# Learned estimates of DFT results for known or invented materials (not calculations)

C$_3$H$_3$BrN$_2$ (space group P2$_1$/c)
functional: ML-DFT-r2SCAN
vibrational free energy F$_{vib}$ at T = 200 K: 173.8 meV/atom

PtIr2 (space group Cmcm)
functional: ML-DFT-r2SCAN
vibrational free energy F$_{vib}$ at T = 200 K: -1.9 meV/atom

PaCsOS2 (space group No. 11)
functional: ML-r2SCAN+rVV10
vibrational free energy F$_{vib}$ at T = 200 K: 6.0 meV/atom

Ba$_3$B$_2$N$_4$ (space group Pm-3m)
functional: ML-DFT-r2SCAN
vibrational free energy F$_{vib}$ at T = 200 K: 52.1 meV/atom

SrNi(PO$_4$)$_2$ (space group P-3)
functional: ML-r2SCAN+U
vibrational free energy F$_{vib}$ at T = 200 K: 80.9 meV/atom

Ru$_2$WO$_7$ (space group P-1)
functional: ML-DFT-r2SCAN
vibrational free energy F$_{vib}$ at T = 200 K: 66.8 meV/atom

ThTiO$_4$ (space group P1)
functional: ML-DFT-r2SCAN
vibrational free energy F$_{vib}$ at T = 200 K: 53.4 meV/atom

HgTi$_5$Te$_8$ (space group F-43m)
functional: ML-DFT-r2SCAN
vibrational free energy F$_{vib}$ at T = 200 K: -8.1 meV/atom

Na$_2$RbAlF$_6$ (space group P2$_1$/c)
functional: ML-DFT-r2SCAN
vibrational free energy F$_{vib}$ at T = 200 K: 33.3 meV/atom

orthorhombic Nd$_2$TiO$_5$
functional: ML-DFT-r2SCAN
vibrational free energy F$_{vib}$ at T = 200 K: 50.6 meV/atom

KRbBa$_2$Bi$_2$O$_8$ (space group I4mm)
functional: ML-DFT-r2SCAN
vibrational free energy F$_{vib}$ at T = 200 K: 24.3 meV/atom

C$_{12}$H$_{17}$Cl$_2$NO$_4$ (space group P-1)
functional: ML-r2SCAN+rVV10
vibrational free energy F$_{vib}$ at T = 200 K: 199.8 meV/atom